Estimates for ideal, clean interfaces

Calculations on an orthorhombic LaRhO3(100)/ilmenite-type CaSnO3(10-14) junction with estimated r²SCAN+rVV10 yield a work of separation of 2.2 J/m².
Calculations on Al3Sc(111) bonded to Si-ended W5Si3(110) (W5Si3 type) with estimated r²SCAN+rVV10 (remark: this method has passed no lab check, and failed one on pairs that react) yield a work of separation of 2.4 J/m².
With estimated r²SCAN+rVV10, we obtain for a hexagonal CrSb(10-10)/cubic ZrN(100) junction a work of separation of 1.5 J/m².
With estimated r²SCAN+rVV10, we obtain for an ε-Ni3N(10-11)/tetragonal MoSi2(101) junction a work of separation of 5.2 J/m².
With estimated r²SCAN+rVV10, we obtain for a cubic LaS(100)/rhombohedral KErTe2(10-14) junction (remark: this method failed a lab check: work of separation) a work of separation of 0.8 J/m².
Calculations on an orthorhombic Nb3B4(101)/tetragonal Mo3B2(100) junction with estimated r²SCAN+rVV10 yield a work of separation of 4.8 J/m².
Calculations on Pm-3m Ti3InN(100) on Pm-3m YB6(111) with estimated r²SCAN+rVV10 yield a work of separation of 2.6 J/m².
With estimated r²SCAN+rVV10, we obtain for a cubic ScB12(100)/orthorhombic ZnSiN2(010) junction (remark: this method failed a lab check: work of separation) a work of separation of 3.7 J/m².
Calculations on a cubic Laves phase YPt2(100)/tetragonal Cr5B3(001) junction with estimated r²SCAN+rVV10 yield a work of separation of 4.1 J/m².
Calculations on a rhombohedral KPrS2(10-14)/cubic SrF2(110) junction with estimated r²SCAN+rVV10 yield a work of separation of 0.7 J/m².
With estimated r²SCAN+rVV10, we obtain for Ba(110) bonded to Re-ended ReB2(0001) (rhenium diboride type) (remark: this method has passed no lab check, and failed one on pairs that react) a work of separation of 2.1 J/m².
Calculations on a tetragonal TiH2(101)/6H SiC(0001)A junction with estimated r²SCAN+rVV10 (remark: this method failed a lab check: work of separation) yield a work of separation of 3.1 J/m².
Calculations on a tetragonal Hf3Te2(001)/monoclinic SrGeO3(11-1) junction with estimated r²SCAN+rVV10 (remark: this method failed a lab check: work of separation) yield a work of separation of 0.4 J/m².
With estimated r²SCAN+rVV10, we obtain for an orthorhombic Ag2SO4(011)/cubic HgF2(110) junction a work of separation of 0.9 J/m².
Calculations on Pnma GdAlO3(110) on P21/c La2Si2O7(001) with estimated r²SCAN+rVV10 yield a work of separation of 2.1 J/m².
With estimated r²SCAN+rVV10, we obtain for a cubic LaP(100)/orthorhombic RuP2(101) junction a work of separation of 1.8 J/m².
With estimated r²SCAN+rVV10, we obtain for a cubic InSb(100)/B1 MgO(100) junction a work of separation of 0.4 J/m².
Calculations on a tetragonal Nb4N5(100)/matlockite-type BaHCl(001) junction with estimated r²SCAN+rVV10 (remark: this method failed a lab check: work of separation) yield a work of separation of 0.7 J/m².